Source of all values: a machine-learned model estimating the named method's output, not calculations or measurements. Some random noise has been added.

We report the ML-estimated r2SCAN+rVV10 work of adhesion (energy per area to part the interface into relaxed surfaces, leaving the impurity where the energy is lower) for an overlayer of Ni(111) on HfSiO4(100) (zircon structure) with a sheet density of 6.4e14 Cr atoms per cm² at the buried interface (remark: this method failed a lab check: a work of adhesion's change between two substrates) as 1.15 J/m2.
What does ML-estimated HSE06 give for the total binding energy of a monovacancy with one Te and one Ga substituted in its first shell in Ge (remark: all defects neutral)? 4.0 eV.
Within the ML-estimated r2SCAN approximation, the segregation energy (negative when the best interface site is more stable than a site inside the semiconductor) for Ni2Ge on Ge(110) with one Pt atom in an interstitial position at the interface (remark: an idealized interface) takes the value about -2.3 eV.
Next is an extra H atom between lattice sites at the interface of Si(111) with an overlayer of Yb (remark: an idealized interface), where ML-estimated r2SCAN puts the segregation energy (minimum dopant energy over interface sites minus its energy within the semiconductor) at about -1.7 eV.
In ML-estimated r2SCAN, the relaxed work of separation associated with Au(001)/YF3(111) (β-YF3 structure) with 0.60 ML of P between film and substrate (remark: not checked against measurements) is 0.01 J/m².
We report the ML-estimated r2SCAN work of separation after relaxation for a layer of Re(0001) on a substrate of Pb-ended PbTiO3(100) (tetragonal perovskite structure) with a sheet density of 1.0e15 C atoms per cm² sandwiched between them (remark: not checked against measurements) as 0.6 J/m2.
In ML-estimated r2SCAN, the film-substrate work of separation (including relaxation, with the impurity remaining on the surface where it is more stable) associated with a film of W(110) on andalusite-type Al2SiO5(001) with F at 2/3 monolayer coverage at the interface (remark: not checked against measurements) is 1.01 J/m².
In ML-estimated r2SCAN, the work of adhesion (energy per area to part the interface into relaxed surfaces, leaving the impurity where the energy is lower) associated with the W(110)/B-ended Mo2B(001) (CuAl2 structure) interface after the addition of 6.5e14 atoms/cm² of N (remark: not checked against measurements) is 3.07 J/m².
Evaluating the binding energy (energy released when two neutral defects form a neutral pair) for the Ti_i defect adjacent to an interstitial C atom in germanium with ML-estimated HSE06 gives 2.67 eV.
We report the ML-estimated HSE06 trapping energy (energy released when the neutral cluster binds one more neutral interstitial) for a single B interstitial added to a vacancy whose nearest neighbours include two B in germanium as about 5.17 eV.
For the pair stabilization energy (energy saved by combining two neutral defects into a neutral complex) for a single Zn interstitial in the first coordination shell of a single Cr atom replacing Si in SiGe, ordered as zinc blende (the real alloy is random), the ML-estimated HSE06 value is 2.0 eV.
Our ML-estimated HSE06 estimate of the pair binding energy (neutral charge states, negative if unbound) for the nearest-neighbour pair of H at an interstitial site and the W interstitial in Si is 1.6 eV.
We consider the ZrSi (FeB type)/Ge(001) interface with the Zn_i defect (remark: an idealized interface), for which the ML-estimated r2SCAN dopant segregation energy (positive if the dopant prefers the semiconductor interior to every interface site) is -2.53 eV.
